Estimated by a model fitted to DFT

Crystal & Theory & Remark & Result \\
\hline
tantalum disilicide (10-10) with a Co2MnSi(110) overlayer & surrogate r2SCAN+rVV10 & - & work of interfacial separation 3.5 J/m² \\
Pm-3m ScRh3(111) on P63/mmc BaNiO3(10-10) & surrogate r2SCAN+rVV10 & this method failed a lab check: work of separation & work of interfacial separation 1.7 J/m² \\
iron diarsenide (101) with an AlO2H(100) overlayer & surrogate r2SCAN+rVV10 & - & work of interfacial separation 0.4 J/m² \\
P4/mmm MnIr(110) on Pnma IrSi(011) & surrogate r2SCAN+rVV10 & - & work of interfacial separation 3.9 J/m² \\
NbAu2(10-10) with a ZrRu(110) overlayer & surrogate r2SCAN+rVV10 & - & work of interfacial separation 5 J/m² \\
TiAlN2(001) [rock salt (100)] with a ScRh3(100) overlayer & surrogate r2SCAN+rVV10 & - & work of interfacial separation 3.7 J/m² \\
cesium zirconium chloride (110) with a BaMoO3(100) overlayer & surrogate r2SCAN+rVV10 & this method failed a lab check: work of separation & work of interfacial separation 0.4 J/m² \\
calcium(100) with a LaCd(100) overlayer & surrogate r2SCAN+rVV10 & - & work of interfacial separation 1.7 J/m² \\
lead(II) oxide (100) with a magnesium antimonide (10-11) overlayer & surrogate r2SCAN+rVV10 & - & work of interfacial separation 0.4 J/m² \\
Mg3NF3(100) with a magnesium diboride (10-11) overlayer & surrogate r2SCAN+rVV10 & this method failed a lab check: work of separation & work of interfacial separation 1 J/m² \\
tetragonal hafnium oxide (001) with a tungsten carbide (10-10) overlayer & surrogate r2SCAN+rVV10 & this method failed a lab check: work of separation & work of interfacial separation 1.1 J/m² \\
copper dialuminide (110) with a MgAg(110) overlayer & surrogate r2SCAN+rVV10 & - & work of interfacial separation 2 J/m² \\
rutile-structured tin dioxide (110) with a gallium(010) overlayer & surrogate r2SCAN+rVV10 & this method failed a lab check: a work of adhesion's change between two substrates & work of separation (WoS) 1.7 J/m² \\
I4/m Ti5Te4(110) on Im-3m V(100) & surrogate r2SCAN+rVV10 & - & work of interfacial separation 2.3 J/m² \\
Th2N2Te(101) with an yttrium monosilicide (001) overlayer & surrogate r2SCAN+rVV10 & this method failed a lab check: work of separation & work of interfacial separation 1.2 J/m² \\
Ta2Se(001) with a molybdenum diboride (10-14) overlayer & surrogate r2SCAN+rVV10 & - & work of interfacial separation 0.8 J/m² \\
Fm-3m LaMg3(100) on P4/mmm MnIr(112) & surrogate r2SCAN+rVV10 & - & work of interfacial separation 3.2 J/m² \\
Pmmn Cu3Al(001) on I4/mmm Ba2ZrO4(001) & surrogate r2SCAN+rVV10 & this method failed a lab check: work of separation & work of interfacial separation 1.4 J/m² \\
magnesium selenide (100) with a HfMo2(100) overlayer & surrogate r2SCAN+rVV10 & this method failed a lab check: work of separation & work of interfacial separation 2 J/m² \\
barium fluoride (110) with a copper(100) overlayer & surrogate r2SCAN+rVV10 & this method failed a lab check: work of separation & work of interfacial separation 0.4 J/m² \\
W5Si3-structured pentatungsten trisilicide (101) with a tungsten(110) overlayer & surrogate r2SCAN+rVV10 & this method has passed no lab check, and failed one on pairs that react & work of separation (WoS) 5 J/m² \\
Pm-3m ZrRu(110) on P-3m1 BaMg2Bi2(10-11) & surrogate r2SCAN+rVV10 & this method failed a lab check: work of separation & work of interfacial separation 1.6 J/m² \\
cubic strontium zirconate (110) with a lead(110) overlayer & surrogate r2SCAN+rVV10 & this method failed a lab check: work of separation & work of interfacial separation 0.5 J/m² \\
dinickel boride (211) with an yttrium dihydride (111) overlayer & surrogate r2SCAN+rVV10 & - & work of interfacial separation 2.6 J/m² \\
lithium(110) with an yttrium tetraboride (001) overlayer & surrogate r2SCAN+rVV10 & - & work of interfacial separation 3.1 J/m² \\
ScPtSb(110) with an indium monosulfide (010) overlayer & surrogate r2SCAN+rVV10 & - & work of interfacial separation 1.2 J/m² \\
ditantalum silicide (211) with a praseodymium dihydride (111) overlayer & surrogate r2SCAN+rVV10 & - & work of interfacial separation 2.3 J/m² \\
P-3m1 SrMg2Bi2(0001) on Fd-3m Ge(111) & surrogate r2SCAN+rVV10 & - & work of interfacial separation 1.2 J/m² \\
ruthenium ditelluride (100) with a Cu2SnTe3(010) overlayer & surrogate r2SCAN+rVV10 & this method failed a lab check: work of separation & work of interfacial separation 0.7 J/m² \\
thallium bromide (110) with a gold(111) overlayer & surrogate r2SCAN+rVV10 & this method failed a lab check: work of separation & work of interfacial separation 0.7 J/m² \\
Fd-3m HfW2(111) on Fm-3m CoSi2(110) & surrogate r2SCAN+rVV10 & - & work of interfacial separation 4.8 J/m² \\
HoHg(111) with an YGe(001) overlayer & surrogate r2SCAN+rVV10 & - & work of interfacial separation 1.9 J/m² \\